A fitted model's guesses (not first-principles results)

PbPt on amorphous ZrO2 / ML-DFT (r2SCAN) (remark: a learned potential made the glass; this method failed a lab check) / effective work function: 4.25 eV
a-Al2O3 with a Ba3Y metal gate / ML-DFT (r2SCAN) (remark: a learned potential made the glass; this method failed a lab check) / effective work function: 3.27 eV
a-Al2O3 with a largely disordered PtSb metal gate / ML-DFT (r2SCAN) (remark: a learned potential made the glass; this method failed a lab check) / effective work function: 4.69 eV
a-Al2O3 with an AlHf metal gate, interfacial oxygen 4.5 nm⁻² / ML-DFT (r2SCAN) (remark: a learned potential made the glass; this method failed a lab check) / effective work function: 3.63 eV
Hf3Be on amorphous HfO2 with 7 O/nm² between them / ML-DFT (r2SCAN) (remark: a learned potential made the glass; this method failed a lab check) / effective work function: 3.49 eV
Ta3Y on amorphous HfO2 / ML-DFT (r2SCAN) (remark: a learned potential made the glass; this method failed a lab check) / effective work function: 3.35 eV
a-ZrO2 with a Pt3Ag metal gate / ML-DFT (r2SCAN) (remark: a learned potential made the glass; this method failed a lab check) / effective work function: 4.76 eV
a-Al2O3 with an IrSn metal gate / ML-DFT (r2SCAN) (remark: a learned potential made the glass; this method failed a lab check) / effective work function: 4.38 eV
a-ZrO2 with a Co3Ni metal gate / ML-DFT (r2SCAN) (remark: a learned potential made the glass; this method failed a lab check) / effective work function: 4.37 eV
a-SiO2 with a NiTl metal gate / ML-DFT (r2SCAN) (remark: a learned potential made the glass; this method failed a lab check) / effective work function: 3.77 eV
crystalline Cu on amorphous ZrO2 / ML-DFT (r2SCAN) (remark: a learned potential made the glass; this method failed a lab check) / effective work function: 4.18 eV
a-ZrO2 with a Nb3Pb metal gate / ML-DFT (r2SCAN) (remark: a learned potential made the glass; this method failed a lab check) / effective work function: 4.09 eV